Surrogate-model predictions

We ran ML-predicted r2SCAN+rVV10 on a cubic Cs(100)/cubic TbAs(100) junction and found that its ideal work of separation is 0.68 J m-2.
When a cubic Li2Te(111)/orthorhombic InS(010) junction is calculated with ML-predicted r2SCAN+rVV10, the ideal work of separation is 0.49 J m-2.
When P-3m1 SiTe2(0001) on Fddd TiSi2(001) is calculated with ML-predicted r2SCAN+rVV10, the ideal work of separation is 1.22 J m-2.
When Fm-3m K2O(111) on F-43m BeTe(111)B is calculated with ML-predicted r2SCAN+rVV10, the ideal work of separation is 1.29 J m-2.
When P21/m Ir4Si5(001) on Fm-3m Co2FeAl(111) is calculated with ML-predicted r2SCAN+rVV10, the ideal work of separation is 4.57 J m-2.
We ran ML-predicted r2SCAN+rVV10 on I4/mmm SrGa4(101) on P21/c As2S3(010) (remark: this method failed a lab check: work of separation) and found that its ideal work of separation is 1.03 J m-2.
We ran ML-predicted r2SCAN+rVV10 on an orthorhombic Cr3C(011)/tetragonal TiAl(001) junction and found that its ideal work of separation is 5.31 J m-2.
We ran ML-predicted r2SCAN+rVV10 on AgMg(110) on a CaZrO3(001) substrate (remark: this method failed a lab check: a work of adhesion's change between two substrates) and found that its ideal work of separation is 1.27 J m-2.
When a hexagonal Pd2Si(10-10)/orthorhombic SrV2O6(100) junction is calculated with ML-predicted r2SCAN+rVV10 (remark: this method failed a lab check: work of separation), the ideal work of separation is 0.94 J m-2.
We ran ML-predicted r2SCAN+rVV10 on P42/mnm RuO2(100) on R-3c Ga2O3(10-11) (remark: this method failed a lab check: work of separation) and found that its ideal work of separation is 1.76 J m-2.
When P6/mmm YB2(11-20) on Pnma Mg2SiO4(100) is calculated with ML-predicted r2SCAN+rVV10 (remark: this method failed a lab check: work of separation), the ideal work of separation is 1.95 J m-2.
When a cubic YNi2(100)/cubic LiTl(100) junction is calculated with ML-predicted r2SCAN+rVV10, the ideal work of separation is 2.13 J m-2.
When V(110) on a MgWO4(−111) substrate is calculated with ML-predicted r2SCAN+rVV10 (remark: this method failed a lab check: a work of adhesion's change between two substrates), the ideal work of separation is 2.88 J m-2.
We ran ML-predicted r2SCAN+rVV10 on a monoclinic CuAl(10-1)/cubic Ca(111) junction and found that its ideal work of separation is 2.14 J m-2.
When a cubic VN(100)/hexagonal MnSb(10-10) junction is calculated with ML-predicted r2SCAN+rVV10, the ideal work of separation is 0.85 J m-2.
When a cubic YPt2(100)/cubic ScRh3(100) junction is calculated with ML-predicted r2SCAN+rVV10, the ideal work of separation is 3.91 J m-2.